Machine-learning estimates, not calculations

α-Al2O3 in #167, F_i–S_O; estimated hybrid DFT (HSE06); binding energy (positive if they attract) (Fermi level at the valence band's top): 1.99 eV
monoclinic ZrO2 in P21/c, Ba on Zr's site next to Hf on Zr's site; ML-hybrid DFT (HSE06) (remark: shallow levels aren't counted); transition level above valence band (0/-2): 1.59 eV
monoclinic HfO2, Li_i–Cu_i; ML-estimated hybrid DFT (HSE06); binding energy (positive if they attract) (Fermi level at the conduction band's bottom): 0.32 eV
3C-CSi, migration of the S interstitial, q = -2; estimated DFT (r2SCAN); migration barrier: 1.81 eV